Machine-learning estimates, not calculations

film of CoGe(001) [C2/m] on HfSiS(001) [P4/nmm]; ML-estimated r2SCAN+rVV10; work of separation 1.62 J/m²
film of TiIr3(100) [Pm-3m] on Zr3Te(100) [I-4]; ML-estimated r2SCAN+rVV10; work of separation 4.84 J/m²
Fm-3m Ir(111) on P21/c LaTaO4(001); ML-estimated r2SCAN+rVV10 (remark: this method failed a lab check: work of separation); work of separation 1.06 J/m²
Be(0001)/N-ended Ti3AlN(111); ML-estimated r2SCAN+rVV10 (remark: this method has passed no lab check, and failed one on pairs that react); work of separation 3.23 J/m²
film of KLaO2(0001) [R-3m] on Tm2O2S(0001) [P-3m1]; ML-estimated r2SCAN+rVV10; work of separation 0.41 J/m²
film of Ta2N(0001) [P-31m] on YbIn(100) [Pm-3m]; ML-estimated r2SCAN+rVV10; work of separation 3.3 J/m²
film of Sc2C(0001) [P-3m1] on ThSe2(101) [Pnma]; ML-estimated r2SCAN+rVV10 (remark: this method failed a lab check: work of separation); work of separation 1.79 J/m²
P63/mmc NiSb(10-10) on Pm-3m ZrRh3(100); ML-estimated r2SCAN+rVV10; work of separation 2.97 J/m²
film of ZrN(100) [Fm-3m] on BaAgSb(10-10) [P63/mmc]; ML-estimated r2SCAN+rVV10 (remark: this method failed a lab check: work of separation); work of separation 0.69 J/m²
film of Nb3B4(001) [Immm] on LaZn(110) [Pm-3m]; ML-estimated r2SCAN+rVV10; work of separation 3.25 J/m²
I4/mmm MoSi2(001) on P6/mmm ZrB2(0001); ML-estimated r2SCAN+rVV10; work of separation 4.68 J/m²
Ce(111)/Re-ended ReB2(0001); ML-estimated r2SCAN+rVV10 (remark: this method has passed no lab check, and failed one on pairs that react); work of separation 3.95 J/m²